Calculated results with some random noise added

crystal, space group, system, functional, result
α-Al2O3, -, complex formed by the H interstitial and a Hf-for-Al substitution, approximate HSE, E(-/2-) - E_VBM 7.62 eV
monoclinic HfO2, P21/c, W-for-Hf substitution, approximate HSE, E(2+/+) - E_VBM 3.25 eV